Provenance: each value below was estimated by a machine-learned model emulating the named method, and none was calculated or measured. Some random noise has been added.

When the Ge-on-Si substitution located at the Si(111)/Pd (fcc) boundary (remark: an idealized interface) is treated with ML-predicted r2SCAN, the solute segregation energy (energy with the dopant at its preferred interface site less that with it in the semiconductor) is 0.2 eV.
In this work, the incremental binding energy (separate cluster and interstitial minus the combined complex, all neutral) for the defect in germanium made by adding the Ta interstitial to a monovacancy with one Bi substituted in its first shell at the ML-predicted HSE06 level is 2.84 eV.
With exchange and correlation described by ML-predicted HSE06, the pair binding energy (neutral charge states, negative if unbound) for Bi on the Si sublattice and substitutional Se on the C site side by side in 4H-SiC is 0.10 eV.
The neutral-interstitial binding energy for silicon containing an extra Hf atom between lattice sites attached to a vacancy whose nearest neighbours include three Se, according to ML-predicted HSE06, is 2.3 eV.
Using ML-predicted HSE06, we find that the neutral-pair binding energy (positive when the pair is more stable than its separate neutral parts) for monolayer WSe2 containing an adsorbed C atom and the B adatom as nearest neighbours is 1.2 eV.
